SrZrO<sub>3</sub>/KTaO<sub>3</sub> heterostructure, pseudomorphic on PbZr<sub>0.75</sub>Sn<sub>0.25</sub>O<sub>3</sub>(001) | an ML model of a dielectric-dependent hybrid with spin–orbit coupling (remark: this method failed a lab check) | electron barrier from the first layer into the second -1.89 eV
LaY<sub>0.5</sub>Al<sub>0.5</sub>O<sub>3</sub>/BaSnO<sub>3</sub> heterostructure, pseudomorphic on Ba<sub>0.5</sub>Pb<sub>0.5</sub>ZrO<sub>3</sub>(001) | an ML model of a dielectric-dependent hybrid with spin–orbit coupling (remark: this method failed a lab check) | electron barrier from the first layer into the second -4.00 eV
NaTaO3/K0.5Na0.5NbO3 on KTaO3(001) | an ML model of a dielectric-dependent hybrid with spin–orbit coupling (remark: this method failed a lab check) | electron barrier from the first layer into the second -0.89 eV
PbTiO<sub>3</sub>/Ca<sub>0.5</sub>Sr<sub>0.5</sub>HfO<sub>3</sub> heterostructure, pseudomorphic on SrTiO<sub>3</sub>(001) | an ML model of a dielectric-dependent hybrid with spin–orbit coupling (remark: this method failed a lab check) | electron barrier from the first layer into the second 2.60 eV